Properties predicted by machine learning for materials that may not exist (not simulated directly)

Calculations on the point defect Al(In) in triclinic ordered In0.5Ga1.5O3 [P-1] with an ML model of the study of a defect (r2SCAN, against HSE06's band edges, with one trapped carrier's self-interaction removed) (remark: further charges may be stable) yield a defect's formation energy in mid-gap, under the growth that favours it of 0.13 eV. With ML-r2SCAN with HSE06 band edges, we obtain for the point defect N(O) in trigonal AgKO4S [P31c] (at the chemical potential limit most favorable to the defect) (remark: further charges may be stable) a formation energy with Fermi level in mid gap of 3.70 eV. Calculations on the point defect Ir(Ga) in trigonal ordered Ga0.5Al0.5N [P3m1] (at the chemical potential limit most favorable to the defect) with ML-r2SCAN with HSE06 band edges (remark: further charges may be stable) yield a formation energy with Fermi level in mid gap of 5.44 eV. With an ML model of the study of a defect (r2SCAN+rVV10, against HSE06's band edges), we obtain for Se on S's site in CuGaTeS [I212121] (remark: further charges may be stable) a defect's formation energy in mid-gap, under the growth that favours it of -0.02 eV.